# Approximate values from a learned model for possibly hypothetical materials (not simulated directly)

Sn/ZnO(10-10) stack | ML-r2SCAN with HSE06 band edges (remark: this method failed a lab check) | E_c − E_F at the interface -0.1 eV
LaGa₀.₇₅Al₀.₂₅O₃–Sr₀.₅Ba₀.₅TiO₃ heterointerface on BiGa₀.₇₅In₀.₂₅O₃(001) | an ML model of a dielectric-dependent hybrid+SOC (remark: this method failed a lab check) | conduction band offset (Ba₀.₅Sr₀.₅TiO₃ relative to LaAl₀.₂₅Ga₀.₇₅O₃) -2.2 eV
413 MAX phase AlTi₄N₃(0001)/GeSn(11-20) (R3m) stack | ML-r2SCAN+rVV10 with HSE06 band edges (remark: this method failed a lab check) | E_c − E_F at the interface 0.1 eV
Cr2O3 [R-3c], (01-12) surface, from the bulk band edges | ML-hybrid DFT (HSE06) | IP 6.6 eV